ML-r²SCAN predicts that Nb12Cr2NiPt3 [Imm2] has a formation energy per atom of -0.24 eV per atom.
ML-r2SCAN+rVV10 predicts that K4As2Te [Cmcm] has a formation energy per atom of -0.81 eV per atom.
ML-r2SCAN+rVV10 predicts that PuFCl3 [#129] has a formation energy per atom of -2.60 eV per atom.
ML-r²SCAN gives Ni2ZnB [C2/m] a formation energy per atom of -0.23 eV per atom.
ML-r²SCAN predicts that SrPd3Ga [P4/nmm] has a formation energy per atom of -0.67 eV per atom.
ML-r²SCAN gives Na2ScV2S6 [C2/m] a formation energy per atom of -1.47 eV per atom.
ML-r²SCAN predicts that sodium hafnium titanium nitride (NaHfTi2N4) [#166] has a formation energy per atom of -1.61 eV per atom.
ML-r2SCAN+rVV10 gives BeHHfTe4·H2Te [#1] a formation energy per atom of -0.36 eV per atom.